A fitted model's guesses for real and hypothetical materials (not first-principles results):

ML-r2SCAN+rVV10 with HSE06 band edges run on GeSe₂S₄ in R3m, sulfur on the germanium site, in the growth that favours it most (remark: further charges may be stable) finished: formation energy ΔE_f with the Fermi level at the center of the bandgap = 0.65 eV
ML-r2SCAN run on KCsTcF6 in P-31c finished: estimated bandgap energy = 2.95 eV
ML-r2SCAN run on Lu₂Ti₆C₅ in C2/m, neutral vacancy on the carbon sublattice, C-rich finished: formation enthalpy = 2.49 eV
ML-r2SCAN run on amorphous Se₉₃Ge₄Si₃ (remark: a learned potential made the glass) finished: ε_s = 7.8